Estimates, from a fitted model

# ML-estimated shear modulus [GPa]; ML-estimated Young's modulus [gigapascals]
SrBi 18.1 46
Sr(HO)2 (P-3m1) 19.4 48
AlB0.95As0.05Mo 144 350
Se3Si 8.1 21
Ba0.92Ni4Sb1.6Sn10.4 38.7 100
Sr3N2 27.1 69
Co0.8Ni0.2 83 220
Ba0.92Co4As6.9Sn5.1 (#204) 58 140
Rh2Si5 86 210
HfAg2Se3 18.5 48
CaGe2MgO6 62 150
I4Ru (#205) 8.8 23
CNb3 92 250
Zr2.26Ni2Sn0.74 61 170
Be2CdGe2Sb6Si 31.0 77
Li0.3Ag0.7NdP4O12 30.4 75
CuLiF3 (Pm-3m) 33.9 90
Ti3Si0.2Ge0.8C2 133 320
MnS0.98Mo0.02O3 26.2 65
Gd2Ni3O12Te3 40.8 100
F4Se 7.0 18
MnSi2 (P6/mmm) 108 270
Fe0.9Mg0.1O2 55 140
OSc6 (#148) 41.7 110
LuMgBO4 (Pnma) 69 180
Sc2Fe3Si3O12 (Ia-3d) 73 180
Ir3LuRu2 104 280
Tb0.1Y0.9 24.2 60
BeNi2RbSb2 26.3 67
K8Zn6Re2Si3O23 22.3 59
Bi6O 15.4 43
Ti0.8Nb0.2C0.97 202 480